Formula	Space group	Case	Functional	Remark	Result
AlAgLa₃	C2/m	-	ML-r2SCAN meta-GGA	-	ΔHf -0.24 eV per atom
I-42d CuInSe2(110) on Fd-3m ZnRh2O4(100)	-	-	ML-r²SCAN+rVV10 with HSE06 band edges	-	VBM of CuInSe₂ relative to ZnRh₂O₄ 0.65 eV
SmScO₃ (samarium scandate)	Ibca	neutral V_Sc, Sc-rich	ML-r2SCAN meta-GGA	-	formation energy E_f 13.18 eV
In₀.₁₈₇₅Al₀.₁₂₅Ga₀.₆₈₇₅As/InGaAs (In fraction 0.0625) interface, coherently strained to (001)-oriented AlAs₀.₆₈₇₅Sb₀.₃₁₂₅	-	-	ML-HSE06 with spin–orbit coupling	this method failed a lab check	VBM of In₀.₁₈₇₅Al₀.₁₂₅Ga₀.₆₈₇₅As relative to In₀.₀₆₂₅Ga₀.₉₃₇₅As -0.11 eV